Properties predicted by machine learning for materials that may not exist (not simulated directly).

We ran ML-r2SCAN on Y3FeGaS7 (Fmm2, no. 42) (remark: without LO-TO splitting) and found that its highest phonon wavenumber at q = 0 (without LO–TO splitting) is 392 cm-1. When Zn3Cd3Po2Te4 (P321, no. 150) is calculated with ML-r2SCAN+rVV10 (remark: without LO-TO splitting), the highest phonon wavenumber at q = 0 (without LO–TO splitting) is 184 cm-1. We ran ML-r2SCANh on La3AlO6 (Cmc21) (remark: without LO-TO splitting) and found that its highest phonon wavenumber at q = 0 (without LO–TO splitting) is 733 cm-1. When Zr4In2CP (P-3m1, no. 164) is calculated with ML-r2SCAN (remark: without LO-TO splitting), the highest phonon wavenumber at q = 0 (without LO–TO splitting) is 515 cm-1. When MnAl2TeO8 (Cmmm, no. 65) is calculated with ML-r2SCAN+U (remark: without LO-TO splitting), the highest phonon wavenumber at q = 0 (without LO–TO splitting) is 831 cm-1. We ran ML-r2SCAN on KBaYSi2O7 (P2_1/c, no. 14) (remark: without LO-TO splitting) and found that its highest phonon wavenumber at q = 0 (without LO–TO splitting) is 1049 cm-1. When C5H6O7U (P2_1, no. 4) is calculated with ML-r2SCAN (remark: without LO-TO splitting), the highest phonon wavenumber at q = 0 (without LO–TO splitting) is 3355 cm-1. We ran ML-r2SCAN on Rb2TiHF7 (P2_1/m, no. 11) (remark: without LO-TO splitting) and found that its highest phonon wavenumber at q = 0 (without LO–TO splitting) is 2915 cm-1. When C2H5N11O2 (P-1, no. 2) is calculated with ML-HSE06 (remark: without LO-TO splitting), the highest phonon wavenumber at q = 0 (without LO–TO splitting) is 3365 cm-1. We ran ML-HSE06 on lithium pyroarsenate (Li4As2O7) (P-1, no. 2) (remark: without LO-TO splitting) and found that its highest phonon wavenumber at q = 0 (without LO–TO splitting) is 940 cm-1. When SrCa3AgB3O9 (Ama2, no. 40) is calculated with ML-r2SCAN (remark: without LO-TO splitting), the highest phonon wavenumber at q = 0 (without LO–TO splitting) is 1320 cm-1. When Ba2GaTaO6 (P6_3/mmc, no. 194) is calculated with ML-r2SCAN (remark: without LO-TO splitting), the highest phonon wavenumber at q = 0 (without LO–TO splitting) is 832 cm-1. When Sr2SnS2O2 (Imm2, no. 44) is calculated with ML-HSE06 (remark: without LO-TO splitting), the highest phonon wavenumber at q = 0 (without LO–TO splitting) is 591 cm-1. We ran ML-r2SCAN+rVV10 on V3Fe2Se4 (P-6m2, no. 187) (remark: without LO-TO splitting) and found that its highest phonon wavenumber at q = 0 (without LO–TO splitting) is 303 cm-1. When MgLiCoF6 (P-31c) is calculated with ML-r2SCAN+U (remark: without LO-TO splitting), the highest phonon wavenumber at q = 0 (without LO–TO splitting) is 599 cm-1. We ran ML-r2SCAN on Cd5CuO6 (C2/m, no. 12) (remark: without LO-TO splitting) and found that its highest phonon wavenumber at q = 0 (without LO–TO splitting) is 476 cm-1. When PtAuSi2 (P2_1/m, no. 11) is calculated with ML-r2SCAN (remark: without LO-TO splitting), the highest phonon wavenumber at q = 0 (without LO–TO splitting) is 425 cm-1. We ran ML-r2SCAN+rVV10 on Bi6BTe3S16 (Cmcm, no. 63) (remark: without LO-TO splitting) and found that its highest phonon wavenumber at q = 0 (without LO–TO splitting) is 734 cm-1. We ran ML-r2SCAN on Ca2Zn3Cu4O2F17 (P4, no. 75) (remark: without LO-TO splitting) and found that its highest phonon wavenumber at q = 0 (without LO–TO splitting) is 691 cm-1. We ran ML-r2SCAN on BaB12H12 (Pnnm) (remark: without LO-TO splitting) and found that its highest phonon wavenumber at q = 0 (without LO–TO splitting) is 2765 cm-1. When LiAl4In4Ag7O16 (C2/m, no. 12) is calculated with ML-r2SCAN (remark: without LO-TO splitting), the highest phonon wavenumber at q = 0 (without LO–TO splitting) is 722 cm-1. When Pr4Ho2Te12Pb3 (C2/m, no. 12) is calculated with ML-r2SCAN+rVV10 (remark: without LO-TO splitting), the highest phonon wavenumber at q = 0 (without LO–TO splitting) is 160 cm-1. We ran ML-r2SCAN+rVV10 on neodymium oxybromide (NdOBr) (P4/nmm, no. 129) (remark: without LO-TO splitting) and found that its highest phonon wavenumber at q = 0 (without LO–TO splitting) is 503 cm-1. When LiSiO2 (C2/m, no. 12) is calculated with ML-r2SCAN+U (remark: without LO-TO splitting), the highest phonon wavenumber at q = 0 (without LO–TO splitting) is 1040 cm-1.